formula	functional	interface energy [J/m²]
interface between VZn$_3$ and gallium nitride (000$\bar{1}$)	ML-r2SCAN	1.27
interface between ZrRuSi and silicon(001), with Ir segregated at the interface	ML-r2SCAN	0.67
interface between PtSb and Ga$_2$AsSb(001)	ML-r2SCAN	0.46
interface between tungsten mononitride and 3C-SiC(110)	ML-r2SCAN	-0.11
interface between niobium and zinc telluride (110)	ML-r2SCAN	0.71
interface between barium and gallium nitride (10$\bar{1}$0)	ML-r2SCAN	0.48
interface between ruthenium dioxide and silicon(001), with Bi segregated at the interface	ML-r2SCAN	-3.51
interface between YIn and gallium phosphide (001)	ML-r2SCAN	-0.87
interface between Zr$_2$Ni and Ga$_2$AsP(110)	ML-r2SCAN	-0.64
interface between Pt$_2$Sn$_3$ and germanium(111)	ML-r2SCAN	0.56
interface between PdGa$_5$ and zinc oxide (10$\bar{1}$0)	ML-r2SCAN	0.48
interface between Zr$_5$Si$_3$ and boron arsenide (001)	ML-r2SCAN	0.61
interface between iron and indium phosphide (001)	ML-r2SCAN	2.51
YPt2 on 3C-SiC(001)	ML-r2SCAN	1.11
PdSn4 on AlAs(110)	ML-r2SCAN	0.76
interface between ScZn and germanium(111)	ML-r2SCAN	-0.52